Estimates for ideal, clean interfaces

Task: estimate the ML-r2SCAN+rVV10 result for Zr(10-11)/hexagonal ZnS(10-10) (remark: this method failed a lab check: work of separation).
Answer: W_sep 2.12 J/m^2

Q: What does ML-r2SCAN+rVV10 give for Bi2O2Te(112)/Gd3GaO6(110)?
A: The W_sep is 1.05 J/m^2.

Task: estimate the ML-r2SCAN+rVV10 result for Pm-3n Nb3Pt(110) on P21/c Sr2B2O5(101) (remark: this method failed a lab check: work of separation).
Answer: W_sep 1.9 J/m^2

Q: What does ML-r2SCAN+rVV10 give for ZrNi3(10-10)/PdGe(101)?
A: The W_sep is 3.35 J/m^2.

Task: estimate the ML-r2SCAN+rVV10 result for YMg(110)/La2Zr2O7(110) (remark: this method failed a lab check: work of separation).
Answer: W_sep 1.24 J/m^2

Q: What does ML-r2SCAN+rVV10 give for the NiGe(111) (MnP structure)–Ir(111) interface (remark: this method has passed no lab check, and failed one on pairs that react)?
A: The W_sep is 3.72 J/m^2.

Q: What does ML-r2SCAN+rVV10 give for Pm-3n Mo3Ga(100) on I4/mmm Ca4Bi2O(001) (remark: this method failed a lab check: work of separation)?
A: The W_sep is 2.08 J/m^2.

Task: estimate the ML-r2SCAN+rVV10 result for Fm-3m Cs2PbCl6(100) on Pa-3 MgTe2(100).
Answer: W_sep 0.18 J/m^2

Q: What does ML-r2SCAN+rVV10 give for AlF3(0001)/BaNiO3(10-10)?
A: The W_sep is 0.43 J/m^2.

Q: What does ML-r2SCAN+rVV10 give for CeO2(110)/ZnGeAs2(110)?
A: The W_sep is 1.37 J/m^2.

Task: estimate the ML-r2SCAN+rVV10 result for P63/mcm Zr5Al3C(0001) on Im-3m Ta(111).
Answer: W_sep 5.16 J/m^2

Task: estimate the ML-r2SCAN+rVV10 result for the C(001) (diamond structure)–Pb(001) interface (remark: this method failed its lab check).
Answer: W_sep 1.25 J/m^2